Surrogate-model predictions

Q: What does ML-estimated HSE06 give for the Be-on-Mo substitution next to Al on the Mo sublattice in bulk 2H-MoS2 (remark: shallow levels aren't counted)?
A: The 0/-1 charge-state transition energy above the VBM is 0.02 eV.